Neural-network predictions for real and hypothetical materials (not calculations).

With an ML model of a dielectric-dependent hybrid + spin-orbit coupling, we obtain for the SrHf0.75Zr0.25O3/Ba0.5Pb0.5Hf0.25Ti0.75O3 heterojunction (substrate: SrTiO3(001)) (remark: this method failed a lab check) a conduction band lineup (Ba0.5Pb0.5Hf0.25Ti0.75O3 measured from SrZr0.25Hf0.75O3) of -2.33 eV.

Calculations on the (2 0 1) surface of Hf2ReC2 (space group P4/mbm, No. 127) with ML-r2SCAN yield a WF of 3.93 eV.